crystal	functional	n-type Schottky barrier [eV]
aluminum(111)/strontium oxide (110) interface	ML-r2SCAN+rVV10 with HSE06 band edges	0.76
La(001) on CaMoO4(001) (scheelite structure)	ML-r2SCAN+rVV10 with HSE06 band edges	0.42
nickel(001)/yttrium orthosilicate (001) interface	ML-r2SCAN+rVV10 with HSE06 band edges	3.26
bismuth(0001)/zinc blende-type boron nitride (110) interface	ML-r2SCAN+rVV10 with HSE06 band edges	2.21
barium(110)/BaO-terminated barium zirconate (001) interface	ML-r2SCAN+rVV10 with HSE06 band edges	0.25
CuPd(110)/lithium fluoride (001) interface	ML-r2SCAN+rVV10 with HSE06 band edges	6.39
ruthenium(0001)/lithium phosphate (010) interface	ML-r2SCAN+rVV10 with HSE06 band edges	4.16
lead(111)/lanthanum scandate (010) interface	ML-r2SCAN+rVV10 with HSE06 band edges	2.66